Surrogate-model predictions

compound	symmetry	system	method	remark	result
wurtzite AlN	P63mc	Ca on Al's site next to interstitial Be	estimated HSE06 hybrid DFT	shallow levels aren't counted	(2+/+) charge transition level above the VBM 0.12 eV
diamond cubic Si	Fd-3m	Ba on Si's site next to interstitial N	ML-predicted HSE06 hybrid DFT	-	pair binding energy (positive means attraction) for (Ba$_{Si}$–N$_{i}$) (q = 0) formed from Ba$_{Si}$ (q = 0) + N$_{i}$ (q = 0) 1.67 eV
4H-SiC	P6$_3$mc	Sc$_{C}$–Ti$_{Si}$ pair	ML-predicted HSE06 hybrid DFT	shallow levels aren't counted	acceptor ionization energy (0/-) 1.82 eV
rutile TiO$_2$	-	diffusion of interstitial Fe, q = +3	estimated HSE06 hybrid DFT	-	migration barrier 1.23 eV